Values estimated by a neural network for possibly hypothetical materials (not calculations).

[ML-DFT-r2SCAN] melt-quenched amorphous LaSiTaON (21.2 at.% La, 12.6 at.% Si, 3.3 at.% Ta, 57.8 at.% O and 5 at.% N) (remark: a learned potential made the glass): estimated energy gap including band tails = 3.79 eV
[ML-r²SCAN+rVV10 with HSE06 band edges] Cu2Y2SSe3 (C2), Se on S's site, in the growth that favours it most (remark: further charges may be stable): defect formation energy E^f for a mid-gap Fermi level = 0.03 eV
[ML-r²SCAN+rVV10] monoclinic CaLaMgFeO6 (Pc): electron band mass = 3.3 mₑ
[ML-r²SCAN+rVV10] CsAuThTe3 (P4/mnc): shear modulus = 15.0 GPa
[ML-r²SCAN+rVV10] melt-quenched amorphous aluminum silicon barium strontium oxide (Si/(Al+Si+Ba+Sr) = 0.17, Ba/(Al+Si+Ba+Sr) = 0.12, Sr/(Al+Si+Ba+Sr) = 0.08) (remark: a learned potential made the glass): E = 88 GPa
[ML-r²SCAN+rVV10] Cs6K4Zn12Cd18S35 (P42nm): static dielectric constant ε_0 = 10.3
[ML-r²SCAN with HSE06 band edges] Y3Au2 on Ge(001) (remark: this method failed a lab check): Schottky barrier height for electrons = 0.26 eV
[ML-DFT-r2SCAN] monoclinic Ba3Sn3Bi4 (P2/m): resistivity ρ at 300 K = 124 micro-ohm cm
[ML-HSE06+D3] orthorhombic CsCuZn2Al2Te6 (C2221): heat of formation = -0.61 eV atom⁻¹
[ML-HSE06+SOC] Cd0.8125Zn0.1875Se/GaSb0.9375As0.0625 heterojunction on a (001) InAs substrate (remark: this method failed a lab check): conduction-band offset (GaAs0.0625Sb0.9375 minus Zn0.1875Cd0.8125Se) = 0.51 eV
[ML-r²SCAN+rVV10 with HSE06 band edges] Pm-3m YPt3(110) on Pnma CuSbS2(001) (remark: this method failed a lab check): Schottky barrier height for electrons = 0.69 eV
[ML-r²SCAN+rVV10] monoclinic Ge2S4F (C2/c): estimated band-gap energy = 2.15 eV
[an ML model of a dielectric-dependent hybrid+SOC] NaTaO3/NaSbO3 heterojunction on a (001) LaSc0.75In0.25O3 substrate (remark: this method failed a lab check): conduction-band offset (NaSbO3 minus NaTaO3) = -1.67 eV
[ML-r²SCAN+rVV10] melt-quenched amorphous titanium aluminum boron oxide (Al/(Ti+Al+B) = 0.32, B/(Ti+Al+B) = 0.06) (remark: a learned potential made the glass): E = 132 GPa
[ML-DFT-r2SCAN] trigonal Th4OsCB2(10-13) surface (P-3m1): workfunction = 2.89 eV
[ML-r²SCAN+rVV10] melt-quenched amorphous hafnium zirconium barium oxide (Zr/(Hf+Zr+Ba) = 0.21, Ba/(Hf+Zr+Ba) = 0.13) (remark: a learned potential made the glass): mass density ρ_m = 7.92 g/cm³
[ML-DFT-r2SCAN] trigonal BiSiTlO5 (P31), interchange of one Tl atom and one Si atom, charge: 0: antisite pair formation energy (nearby sites) = 2.13 eV
[ML-DFT-r2SCAN] KMg6AlSn3O13(OH)F (P-1): heat of formation = -2.53 eV atom⁻¹
[ML-r²SCAN+rVV10 with HSE06 band edges] AgMg(110) on baddeleyite-structured ZrO2(001): Schottky barrier height for electrons = 0.84 eV
[ML-DFT-HSE06] tetragonal NiZnF4 (I-4): estimated band-gap energy = 5.91 eV
[ML-r²SCAN+D3] melt-quenched amorphous Ga–Ge–Sb–S (22 at.% Ga, 11 at.% Ge, 33 at.% Sb and 34 at.% S) (remark: a learned potential made the glass): form. energy = -0.28 eV atom⁻¹
[ML-r²SCAN+rVV10 with HSE06 band edges] Fm-3m TaN(100)/Fm-3m PbSe(110) Schottky contact (remark: this method failed a lab check): Schottky barrier height for electrons = -0.54 eV
[ML-r²SCAN+rVV10 with HSE06 band edges] Bi(0001) on YF3(001): Schottky barrier height for electrons = 4.44 eV
[ML-DFT-r2SCAN] rhombohedral Ca2Pd3In(11-23) surface (R-3m): workfunction = 3.42 eV